Neural-network predictions for possibly hypothetical materials:

We ran ML-r2SCAN meta-GGA on orthorhombic NiAg3 (space group Cmmm) and found that its elastic constant C12 is 100 GPa. When monoclinic TaTe3 (space group P21/m) is calculated with ML-r²SCAN+rVV10, the elastic constant C12 is 21 GPa.